Neither calculated nor measured, every value below is a machine-learned model's estimate of what the named method would find. Some random noise has been added.

With exchange and correlation described by estimated r2SCAN, the dopant segregation energy (positive if the dopant prefers the semiconductor interior to every interface site) for a substitutional Mg atom where Ni2Ge meets Ge(001) (remark: an idealized interface) is -1.7 eV.
Entry for the Au(001)-on-rock salt-type TiN(001) interface carrying a sheet density of 7.5e14 Cr atoms per cm² (remark: this method has passed no lab check, and failed one on pairs that react): estimated r2SCAN+rVV10 relaxed work of adhesion = 2.76 J/m².
The table lists the estimated r2SCAN relaxed separation work (lower of the values for leaving the impurity on the film or on the substrate) for the CoAl(110)-on-γ-LiAlO2-type LiAlO2(100) interface carrying 12.5 atoms/nm² of H (remark: not checked against measurements) as about 0.2 J/m2.
As for the Sc_Zn substitutional defect with substitutional P on the O site as its nearest neighbour in crystalline InGaZnO4, with Ga and Zn ordered in rows (remark: all defects neutral), the pair binding energy with estimated HSE06 comes out at 1.31 eV.
This section concerns an extra Ti atom between lattice sites where amorphous Al2O3 meets Si(001) (remark: an idealized interface; a learned potential made the glass), whose segregation energy (best interface site versus semiconductor bulk, negative values favour pile-up) in estimated r2SCAN is about -0.49 eV.
If estimated HSE06 is used for an extra Na atom between lattice sites and the F_i defect side by side in HfZrO4 (Pc), the resulting neutral binding energy (referenced to the two isolated neutral defects, positive if pairing is favoured) is 4.0 eV.
Estimated HSE06 puts the binding energy (drop in energy from two distant neutral defects to one neutral pair) for C on a host lattice site in the first coordination shell of Pt at an interstitial site in Si (Fd-3m) at 0.2 eV.
According to estimated HSE06, the pair binding energy (neutral charge states, negative if unbound) for the nearest-neighbour pair of an interstitial Zr atom and substitutional Bi on the Si site in SiGe equals about 0.02 eV.
